Machine-learning estimates, not calculations

Calculations on a film of NiSi(001) on Ca4Bi2O(001) with surrogate r2SCAN+rVV10 (remark: this method failed a lab check: work of separation) yield a work of interfacial separation of 1.24 J m-2.

With surrogate r2SCAN+rVV10, we obtain for a film of NbAu2(10-11) on GdTaO4(001) (remark: this method failed a lab check: work of separation) a work of interfacial separation of 1.31 J m-2.

With surrogate r2SCAN+rVV10, we obtain for a film of Mo3Ga(111) on Nb6C5(11-1) a work of interfacial separation of 3.95 J m-2.

With surrogate r2SCAN+rVV10, we obtain for a film of SrPd2(110) on K2Te(110) (remark: this method failed a lab check: work of separation) a work of interfacial separation of 0.9 J m-2.